ML estimates for materials that may not exist.

Compound; Symmetry; System; Method; Ionization potential [eV]
BaZr10O20 (01-1) surface; #2; from the bulk band edges; ML-r2SCAN+U; 3.25
FePtInO5 (032) surface; #2; from the bulk band edges; ML-hybrid DFT (HSE06); 7.07
La3ScN4 (11-20) surface; #166; from the bulk band edges; ML-hybrid DFT (HSE06); 2.79
Ca2CoSbO6 (11-1) surface; #14; from the bulk band edges; ML-hybrid DFT (HSE06); 6.61